Estimated by a model fitted to DFT

Compound & Theory & Remark & Work of separation [J m⁻²] \\
\hline
R$\bar{3}$m Bi$_2$GeTe$_4$(0001) covered by Pm$\bar{3}$m ruthenium aluminide (110) & ML-estimated r2SCAN+rVV10 & this method failed a lab check: work of separation & 1.34 \\
I4/mmm TiAl3(112) on Pm-3m TbHg(100) & ML-estimated r2SCAN+rVV10 & - & 2.7 \\
P63/mmc Tl(10-10) on P4/nbm BaAl2Te4(100) & ML-estimated r2SCAN+rVV10 & this method failed a lab check: work of separation & 0.32 \\
F-43m ScAuSn(110) on Pnma Ca3AsN(100) & ML-estimated r2SCAN+rVV10 & - & 1.63 \\
Si-ended A15-structured trimolybdenum silicide (110)–chromium(110) interface & ML-estimated r2SCAN+rVV10 & this method has passed no lab check, and failed one on pairs that react & 4.29 \\
R$\bar{3}$m RbSmO$_2$(10$\bar{1}$1) covered by Im$\bar{3}$m lithium(100) & ML-estimated r2SCAN+rVV10 & this method failed a lab check: work of separation & 0.62 \\
P$\bar{3}$m1 Sb$_2$Te(0001) covered by I4/mmm TaNi$_2$(001) & ML-estimated r2SCAN+rVV10 & - & 1.94 \\
Fm$\bar{3}$m barium oxide (100) covered by Fd$\bar{3}$m NdPt$_2$(111) & ML-estimated r2SCAN+rVV10 & this method failed a lab check: work of separation & 1.31 \\
R$\bar{3}$m RbHoSe$_2$(0001) covered by P6$_3$/mmc ruthenium(10$\bar{1}$1) & ML-estimated r2SCAN+rVV10 & this method failed a lab check: work of separation & 0.46 \\
P213 PdGa(100) on Cmmm CdUO4(010) & ML-estimated r2SCAN+rVV10 & this method failed a lab check: work of separation & 0.98 \\
Pm$\bar{3}$m MgAu(111) covered by Fm$\bar{3}$m scandium monoselenide (100) & ML-estimated r2SCAN+rVV10 & - & 1.24 \\
F$\bar{4}$3m gallium arsenide (100) covered by R$\bar{3}$c Zr$_3$O(10$\bar{1}$1) & ML-estimated r2SCAN+rVV10 & this method failed a lab check: work of separation & 3.31 \\
R$\bar{3}$m KSmS$_2$(0001) covered by Fm$\bar{3}$m strontium sulfide (100) & ML-estimated r2SCAN+rVV10 & - & 0.21 \\
P-421c Pd4S(001) on Fm-3m CdO(100) & ML-estimated r2SCAN+rVV10 & this method failed a lab check: work of separation & 1.64 \\
I4/mmm RbAgO(101) covered by P6$_3$/mmc Ti$_2$AlN(0001) & ML-estimated r2SCAN+rVV10 & this method failed a lab check: work of separation & 2.9 \\
Fm$\bar{3}$m tantalum carbide (100) covered by Pm$\bar{3}$m YPd$_3$(110) & ML-estimated r2SCAN+rVV10 & - & 2.53 \\
Pm$\bar{3}$n tungsten(110) covered by Fm$\bar{3}$m thorium mononitride (100) & ML-estimated r2SCAN+rVV10 & - & 3.26 \\
Fm$\bar{3}$m nickel(110) covered by P6$_3$/mmc dihafnium sulfide (10$\bar{1}$0) & ML-estimated r2SCAN+rVV10 & - & 4.06 \\
R$\bar{3}$c gallium fluoride (01$\bar{1}$2) covered by P3$_1$21 aluminum phosphate (10$\bar{1}$0) & ML-estimated r2SCAN+rVV10 & - & 1.4 \\
R$\bar{3}$ magnesium titanate (0001) covered by Pnma gadolinium aluminate (110) & ML-estimated r2SCAN+rVV10 & - & 2.31 \\
Cmc2$_1$ Ge$_2$ON$_2$(100) covered by Imma BaAg$_2$(011) & ML-estimated r2SCAN+rVV10 & this method failed a lab check: work of separation & 2.74 \\
P42/mnm TaO2(100) on Fm-3m YSe(100) & ML-estimated r2SCAN+rVV10 & - & 1.17 \\
Fm$\bar{3}$m lutetium monosulfide (100) covered by I4/mmm hafnium dihydride (101) & ML-estimated r2SCAN+rVV10 & - & 1.24 \\
Cmcm barium zinc oxysulfide (010) covered by Fm$\bar{3}$m lead sulfide (100) & ML-estimated r2SCAN+rVV10 & - & 0.43 \\